Estimated by a model fitted to DFT

NaCl-type neodymium antimonide (100)/orthorhombic ruthenium diboride (001) interface by ML-r2SCAN+rVV10 -> work of separation W_sep 2.63 J/m^2